Surrogate-model predictions for possibly hypothetical materials.

a-SiC0.408 (2.592 g/cc) / ML-r2SCAN+rVV10 (remark: a learned potential made the glass) / formation energy per atom: 0.2 eV per atom
SnScF7 in P2_1/c, No. 14 / ML-r²SCAN / total (electronic + ionic) dielectric constant: 7
Sn in W at 800 K / ML-r²SCAN / free energy of solute segregation to grain boundaries: -1.5 eV
Sn2Ag2Mg2Ba(01-12) surface in R-3m, No. 166 / ML-r²SCAN / work function: 3.2 eV
Al with Be in solid solution (750 K) / ML-r²SCAN / free energy of solute segregation to grain boundaries: -0.4 eV
La0.7Ta0.3O1.8 on Ge / ML-r2SCAN with hybrid band edges (remark: a learned potential made the glass; this method failed a lab check) / E_c(La0.7Ta0.3O1.8) - E_c(Ge): 2.8 eV
Au3Ni2Fe(151) surface in Cmmm, No. 65 / ML-r²SCAN / surface energy: 1.3 J/m^2
Hf5Ge3 on Ga2AsP(001) / ML-r²SCAN / interface energy per unit area: 0.3 J/m^2